Estimates for ideal, clean interfaces

Fm-3m PrH2(111)/I4/mcm CsN3(110) junction by estimated r²SCAN+rVV10 (remark: this method failed a lab check: work of separation) => work of separation 0.07 J/m²
P63/mcm Zr5Si3(0001)/Pmmn RuB2(100) junction by estimated r²SCAN+rVV10 => work of separation 3.76 J/m²
Pm-3n Mo3Ge(111)/Fm-3m Th(100) junction by estimated r²SCAN+rVV10 => work of separation 3.54 J/m²
I4/m Ti4O5(101)/Pnma SrY2O4(100) junction by estimated r²SCAN+rVV10 (remark: this method failed a lab check: work of separation) => work of separation 1.74 J/m²
I4/mcm Fe2B(001) on Pm-3m HoMg(100) by estimated r²SCAN+rVV10 => work of separation 3.82 J/m²
Fm-3m ThN(100)/R-3m PtCoO2(0001) junction by estimated r²SCAN+rVV10 => work of separation 5.3 J/m²
P4/mmm TiAl(110)/P63/mcm Sc5Si3(10-10) junction by estimated r²SCAN+rVV10 => work of separation 2.75 J/m²
I-42d SiO2(001)/R-3m KLaTe2(10-14) junction by estimated r²SCAN+rVV10 => work of separation 1.54 J/m²
Fm-3m TbAs(100)/Pm-3m K3OI(100) junction by estimated r²SCAN+rVV10 (remark: this method failed a lab check: work of separation) => work of separation 1.05 J/m²
Pna21 LiB3O5(100) on P213 FeSi(110) by estimated r²SCAN+rVV10 => work of separation 0.81 J/m²
P4132 Ta3Al2C(110)/R-3 Mo3Te4(11-20) junction by estimated r²SCAN+rVV10 => work of separation 2.31 J/m²
P21/m TaSe3(10-2)/Immm CsS(101) junction by estimated r²SCAN+rVV10 (remark: this method failed a lab check: work of separation) => work of separation 0.36 J/m²